- monoclinic MgRbBO₃ [C2/m]: ML-r²SCAN (remark: without LO-TO splitting) highest-frequency Γ mode without LO–TO splitting 1329 1/cm
- monoclinic Ga₂U₆Zr₆Cl₁₅O₈ [P2₁/m]: ML-r²SCAN (remark: without LO-TO splitting) highest-frequency Γ mode without LO–TO splitting 589 1/cm
- rhombohedral NiMgO₂ [R-3m]: ML-r2SCAN+U (remark: without LO-TO splitting) highest-frequency Γ mode without LO–TO splitting 559 1/cm
- Nd5Tl3 [I4/mcm]: ML-r²SCAN (remark: without LO-TO splitting) highest-frequency Γ mode without LO–TO splitting 142 1/cm